Machine-learning estimates, not calculations

Task: estimate the surrogate r2SCAN+rVV10 result for Fm-3m Pd (111) deposited on P-3m1 Sb$_2$Te (0001).
Answer: work of separation 2.21 J/m²

Q: What does surrogate r2SCAN+rVV10 give for Pm-3m ZrIr$_3$ (100) deposited on Fm-3m Pb (110)?
A: The work of separation is 3.08 J/m².

Q: What does surrogate r2SCAN+rVV10 give for P6$_3$/mmc Cd (0001) deposited on Pmc2$_1$ ScAlN$_2$ (100) [wurtzite (11-20)] (remark: this method failed a lab check: work of separation)?
A: The work of separation is 1.15 J/m².

Q: What does surrogate r2SCAN+rVV10 give for Fm-3m BaTe (100) deposited on Cmcm CaPtO$_3$ (110)?
A: The work of separation is 1.36 J/m².

Q: What does surrogate r2SCAN+rVV10 give for Ta (110) bonded to Al-terminated Ta$_2$AlC (0001) (remark: this method has passed no lab check, and failed one on pairs that react)?
A: The work of separation is 4.39 J/m².

Task: estimate the surrogate r2SCAN+rVV10 result for Fd-3m LiGa (100) deposited on P3$_1$21 IrGe$_4$ (10-11).
Answer: work of separation 1.74 J/m²

Q: What does surrogate r2SCAN+rVV10 give for I4/mcm TiSb$_2$ (112) deposited on P3$_1$21 IrGe$_4$ (0001)?
A: The work of separation is 1.9 J/m².

Task: estimate the surrogate r2SCAN+rVV10 result for I4$_1$md NbAs (001) deposited on Fm-3m ScSe (100).
Answer: work of separation 2.27 J/m²

Task: estimate the surrogate r2SCAN+rVV10 result for P-3m1 Ag$_2$F (01-11) deposited on Fm-3m Pt (100).
Answer: work of separation 2.26 J/m²

Task: estimate the surrogate r2SCAN+rVV10 result for I41md NbP(001) on Pm-3m YZn(100).
Answer: work of separation 3.5 J/m²

Task: estimate the surrogate r2SCAN+rVV10 result for P6$_3$/mmc Pm (0001) deposited on Pm-3n V$_3$Sn (111).
Answer: work of separation 3.22 J/m²

Q: What does surrogate r2SCAN+rVV10 give for P4/nmm Ta$_2$Se (001) deposited on Cmcm ScGe$_2$ (021)?
A: The work of separation is 0.48 J/m².

Task: estimate the surrogate r2SCAN+rVV10 result for Pm-3n Nb$_3$Ge (111) deposited on Fd-3m Ge (111) (remark: this method failed a lab check: work of separation).
Answer: work of separation 3.14 J/m²

Task: estimate the surrogate r2SCAN+rVV10 result for Fm-3m HfO$_2$ (111) deposited on Fm-3m PbSe (100).
Answer: work of separation 0.56 J/m²

Task: estimate the surrogate r2SCAN+rVV10 result for Li (110) bonded to Sr-terminated SrHfO$_3$ (010) (remark: this method failed a lab check: a work of adhesion's change between two substrates).
Answer: work of separation 0.96 J/m²

Task: estimate the surrogate r2SCAN+rVV10 result for I4$_1$md NbP (001) deposited on Pm-3m ZrIr$_3$ (100).
Answer: work of separation 5.52 J/m²